Within ML-r²SCAN, a neutral V_O center in CsBa7Bi4Sc4O24 [P-43m] (O-rich) is found to have an E_f of 0.03 eV. A neutral V_Y center in Y2Rh4Pt2B [I4/mmm] (Y-rich) was studied in ML-r²SCAN, where its E_f equals 5.82 eV.